Na3PaSn2Se6 [C2/m] / ML-r2SCAN shifted to the HSE06 gap / estimated absorption edge offset above Eg 0.353 eV
Mo(110) deposited on BaWO4(101) / ML-r2SCAN+rVV10 (remark: this method failed a lab check) / work of adhesion (limited to the metal's work of cohesion) 0.74 J/m^2
YAm5N4 [#8] / ML-r2SCAN meta-GGA / density of states at the Fermi level 0.65 per eV per atom
Co2TaB4 [#71] / ML-r2SCAN meta-GGA / bulk modulus −V(∂P/∂V) 313 GPa
WZr2Ba2Rb2O10 [#227] / ML-r2SCAN meta-GGA / volume 15.2 Å^3/atom
MgSrF4 [#88], temperature: 300 K / ML-r2SCAN meta-GGA / cutoff frequency for 90% of the phonon heat transport 230 1/cm
Al2CdOTe3 [#26] / ML-r2SCAN meta-GGA / modulus of elasticity in tension 44.5 GPa
Bi3AlTe3 [P63/m] / ML-r2SCAN+rVV10 / first (lowest) plasmon energy 13.9 eV
CuRuTi4P2 [#6] / ML-r2SCAN meta-GGA / ε′(633 nm) 4.0
Zn2BeMg2Se5 [#44], temperature: 300 K / ML-r2SCAN+rVV10 / lattice thermal conductivity 12.9 W/m-K
BaLaPdSe3 [Cmcm] / ML-r2SCAN meta-GGA / C66 22.8 GPa
Cr2ZnS4 [#227], (1 1 0) face, from the bulk band edges / ML-HSE06 hybrid DFT / EA 4.58 eV